Estimated by a model fitted to DFT

* monoclinic HfO2, vacancy left by a missing O atom adjacent to the I_O substitutional defect: ML-HSE06 (remark: shallow levels aren't counted) thermodynamic -1/-2 level above the valence band 5.5 eV
* Al2O3, Sb in interstitial configuration in the +1 charge state, θ-phase: ML-predicted r2SCAN long-range migration barrier 0.52 eV